Learned estimates of DFT results for real and hypothetical materials (not simulated directly).

[ML-HSEsol] Mg4ZnTe5 (space group P3m1): static k value = 7.7